Estimates for ideal, clean interfaces

| formula | method | remark | result |
|---|---|---|---|
| cubic LaMg (110) grown on anti-ThCr2Si2-type La2BiO2 (101) | ML-estimated r²SCAN+rVV10 | - | work per unit area to separate the interface into two free surfaces 1.82 J/m2 |
| fcc Ag (110) grown on SiO2 (001) [I-42d] | ML-estimated r²SCAN+rVV10 | this method failed a lab check: work of separation | work per unit area to separate the interface into two free surfaces 1.21 J/m2 |
| cubic Ir (100) grown on bcc Li (100) | ML-estimated r²SCAN+rVV10 | - | work per unit area to separate the interface into two free surfaces 3.89 J/m2 |
| orthorhombic FeAl6 (001) grown on cubic HfO2 (111) | ML-estimated r²SCAN+rVV10 | this method failed a lab check: work of separation | work per unit area to separate the interface into two free surfaces 1.23 J/m2 |
| Im-3m Nb(110) on Fm-3m Pd(100) | ML-estimated r²SCAN+rVV10 | - | work per unit area to separate the interface into two free surfaces 5.42 J/m2 |
| rhombohedral NaInS2 (10-14) grown on tetragonal PbTiO3 (100) | ML-estimated r²SCAN+rVV10 | - | work per unit area to separate the interface into two free surfaces 1.24 J/m2 |
| orthorhombic TlI (010) grown on tetragonal CdSiAs2 (110) | ML-estimated r²SCAN+rVV10 | - | work per unit area to separate the interface into two free surfaces 0.29 J/m2 |
| hexagonal Ru (10-10) grown on C49 ZrSi2 (010) | ML-estimated r²SCAN+rVV10 | - | work per unit area to separate the interface into two free surfaces 5.17 J/m2 |
| P63/mmc Ti2AlC(0001) on P-3m1 Pr2O2Se(0001) | ML-estimated r²SCAN+rVV10 | this method failed a lab check: work of separation | work per unit area to separate the interface into two free surfaces 2.27 J/m2 |
| cubic YB12 (110) grown on cubic MgPd (110) | ML-estimated r²SCAN+rVV10 | - | work per unit area to separate the interface into two free surfaces 2.89 J/m2 |
| orthorhombic NiGe (011) grown on cubic Na2Se (111) | ML-estimated r²SCAN+rVV10 | this method failed a lab check: work of separation | work per unit area to separate the interface into two free surfaces 0.49 J/m2 |
| tetragonal TaO2 (110) grown on tetragonal Fe2B (001) | ML-estimated r²SCAN+rVV10 | - | work per unit area to separate the interface into two free surfaces 2.39 J/m2 |
| orthorhombic LaInO3 (100) grown on cubic Na2S (110) | ML-estimated r²SCAN+rVV10 | - | work per unit area to separate the interface into two free surfaces 0.84 J/m2 |
| P63/m Nb3S4(10-10) on Pm-3m PrHg(110) | ML-estimated r²SCAN+rVV10 | - | work per unit area to separate the interface into two free surfaces 1.69 J/m2 |
| monoclinic La2Si2O7 (001) grown on cubic Ge (111) | ML-estimated r²SCAN+rVV10 | - | work per unit area to separate the interface into two free surfaces 1.08 J/m2 |
| bcc Ta (110) grown on B2 VTc (110) | ML-estimated r²SCAN+rVV10 | - | work per unit area to separate the interface into two free surfaces 5.3 J/m2 |
| fluorite-type NiSi2 (110) grown on β-Ta2N (10-10) | ML-estimated r²SCAN+rVV10 | - | work per unit area to separate the interface into two free surfaces 3.03 J/m2 |
| Im-3m Cr(110) on Cmcm FeAl6(001) | ML-estimated r²SCAN+rVV10 | - | work per unit area to separate the interface into two free surfaces 3.76 J/m2 |
| hexagonal Zr5Al3C (10-10) grown on hexagonal WC (10-11) | ML-estimated r²SCAN+rVV10 | - | work per unit area to separate the interface into two free surfaces 3.83 J/m2 |
| fcc Al (111) grown on orthorhombic CaAg (010) | ML-estimated r²SCAN+rVV10 | - | work per unit area to separate the interface into two free surfaces 1.49 J/m2 |
| α-Pt2Si (112) grown on hexagonal WC (10-10) | ML-estimated r²SCAN+rVV10 | - | work per unit area to separate the interface into two free surfaces 3.18 J/m2 |
| fcc Ni (111) grown on orthorhombic BaPbO3 (100) | ML-estimated r²SCAN+rVV10 | this method failed a lab check: work of separation | work per unit area to separate the interface into two free surfaces 2.89 J/m2 |
| R-3c InF3(11-20) on Pnma BaH2(001) | ML-estimated r²SCAN+rVV10 | - | work per unit area to separate the interface into two free surfaces 1.12 J/m2 |
| Fm-3m HfN(100) on Im-3m Na(110) | ML-estimated r²SCAN+rVV10 | - | work per unit area to separate the interface into two free surfaces 0.63 J/m2 |
| P4132 Ta3Al2C(100) on Pm-3m TiRu(100) | ML-estimated r²SCAN+rVV10 | - | work per unit area to separate the interface into two free surfaces 5.73 J/m2 |
| Zr(0001) on PbWO4(001) (scheelite structure) | ML-estimated r²SCAN+rVV10 | this method failed a lab check: a work of adhesion's change between two substrates | reversible work per unit area to separate the interface into two free surfaces 2.49 J/m2 |
| P6/mmm FeSn(20-21) on Pnma IrSi(101) | ML-estimated r²SCAN+rVV10 | - | work per unit area to separate the interface into two free surfaces 2.45 J/m2 |
| Ir (001) deposited on Nb-terminated aluminium diboride-type NbB2 (0001) | ML-estimated r²SCAN+rVV10 | this method has passed no lab check, and failed one on pairs that react | reversible work per unit area to separate the interface into two free surfaces 7.17 J/m2 |
| C15 ZrW2 (111) grown on cubic Li2Te (111) | ML-estimated r²SCAN+rVV10 | this method failed a lab check: work of separation | work per unit area to separate the interface into two free surfaces 1.39 J/m2 |
| CsCl-type TbZn (111) grown on tetragonal CoGa3 (111) | ML-estimated r²SCAN+rVV10 | - | work per unit area to separate the interface into two free surfaces 2.87 J/m2 |
| cubic SrMg (110) grown on tetragonal MoSi2 (101) | ML-estimated r²SCAN+rVV10 | - | work per unit area to separate the interface into two free surfaces 2.14 J/m2 |
| monoclinic NbAs2 (10-1) grown on tetragonal PdS (110) | ML-estimated r²SCAN+rVV10 | this method failed a lab check: work of separation | work per unit area to separate the interface into two free surfaces 1.43 J/m2 |